Machine-learning estimates, not calculations

With estimated r²SCAN+rVV10, we obtain for a Pd₃Te₂(110)/Ni₃Sn₄(201̄) stack an interface separation energy of 2.2 J m⁻². With estimated r²SCAN+rVV10, we obtain for a HgIn(112̄0)/Pt(111) stack an interface separation energy of 2.62 J m⁻². Calculations on the interface between Al(111) and Ta-terminated TaN(101̄2) (tungsten carbide structure) with estimated r²SCAN+rVV10 (remark: this method has passed no lab check, and failed one on pairs that react) yield a work of interfacial separation per unit area of 3.34 J m⁻². With estimated r²SCAN+rVV10, we obtain for P63mc GaN(10-10) on R-3m B6As(01-12) an interface separation energy of 3.02 J m⁻². With estimated r²SCAN+rVV10, we obtain for a BaPd(111)/Yb(100) stack an interface separation energy of 1.52 J m⁻². With estimated r²SCAN+rVV10, we obtain for a LaSe(100)/VB(010) stack an interface separation energy of 2.08 J m⁻². Calculations on a BaSiO₃(001)/Sr₃P₂O₈(0001) stack with estimated r²SCAN+rVV10 yield an interface separation energy of 1 J m⁻². Calculations on an Os(0001)/ScTe(101̄1) stack with estimated r²SCAN+rVV10 yield an interface separation energy of 3.23 J m⁻².